{"formula": "Ru₃Y₂Ge₅", "sg": "No. 72", "xc": "ML-r2SCAN+rVV10", "shear modulus [GPa]": 77}
{"formula": "FeGeSi₃₀", "sg": "No. 1", "xc": "ML-r2SCAN", "valence-band hole effective mass [m0]": 0.65}
{"formula": "P-3m1 SrMg2N2(10-11) on R-3m TlSbTe2(0001)", "xc": "ML-r2SCAN+rVV10 with HSE06 band edges", "valence-band offset (SrMg₂N₂ minus TlSbTe₂) [eV]": -0.32}
{"formula": "amorphous Al55Ge45 oxide", "xc": "ML-r2SCAN+rVV10", "remark": "a learned potential made the glass", "E [GPa]": 111}
{"formula": "Si(001)/ZrCu₅ interface, with Mo segregation", "xc": "ML-r2SCAN with HSE06 band edges", "remark": "this method failed a lab check", "ΦBn [eV]": 0.32}
{"formula": "Fm-3m RbBr(100)/I-42d CuGaS₂(101) interface", "xc": "ML-r2SCAN+rVV10", "remark": "this method failed a lab check", "work of interfacial separation [J/m^2]": 0.28}
{"formula": "GaAu₃Zr₂", "sg": "No. 69", "xc": "ML-r2SCAN", "ωp [eV]": 4.26}
{"formula": "AlY₃O₆", "sg": "No. 36", "case": "substitutional F on the O site (FO)", "xc": "ML-r2SCAN with HSE06 band edges", "remark": "further charges may be stable", "acceptor ionization energy (0/-) [eV]": 5.54}
{"formula": "Zn₄CdSe₅(10-10)", "sg": "No. 156", "xc": "ML-r2SCAN", "surface energy per unit area [J/m^2]": 0.34}
{"formula": "Si(111)/CuAl interface", "xc": "ML-r2SCAN with HSE06 band edges", "remark": "this method failed a lab check", "ΦBn [eV]": 0.59}
{"formula": "RuCu2", "sg": "Fm-3m", "xc": "ML-r2SCAN", "estimated band gap Eg [eV]": 0.00}
{"formula": "BeThCl6", "sg": "P21/c", "xc": "ML-r2SCAN+U+rVV10", "estimated band gap Eg [eV]": 4.46}